Machine-learning estimates, not calculations

surrogate HSE06 predicts that C on P's site next to interstitial Ni in zinc-blende InP [F-43m] has a binding energy (positive if they attract) (between neutral defects) of 1.11 eV.
surrogate HSE06 predicts that a Se–vacancy defect pair (SeTe–VZn) in sphalerite ZnTe has a binding energy (positive if they attract) (between neutral defects) of 0.25 eV.
surrogate HSE06 gives Cd on Ge's site next to Ga on Ge's site in α-quartz GeO2 [P3121] (remark: shallow levels aren't counted) a transition level above valence band (-2/-3) of 3.81 eV.
ML-predicted HSE06 predicts that an I–Sc defect pair (IO–ScTi) in rutile TiO2 has a binding energy (positive if they attract) (between neutral defects) of 3.23 eV.
ML-HSE06 predicts that a K–N defect pair (K_Al–N_i) in w-AlN has a binding energy (positive if they attract) (K_Al(-2) + N_i(-1) → K_Al–N_i(-3)) of -0.66 eV.
ML-HSE06 gives an In–Li defect pair (InSi–LiSi) in beta-Si3N4 a binding energy (positive if they attract) (Fermi level at the conduction band's bottom) of -1.66 eV.
ML-estimated HSE06 gives an Ag–Li defect pair (AgZn–LiZn) in indium gallium zinc oxide (InGaZnO4) [P2/m] (alloy with ordered site occupancy) (remark: shallow levels aren't counted) a transition level above valence band (-1/-2) of 1.46 eV.
surrogate HSE06 predicts that a Ga–Sr defect pair (GaSi–SrSi) in α-quartz SiO2 (remark: shallow levels aren't counted) has a transition level above valence band (+2/+1) of 0.14 eV.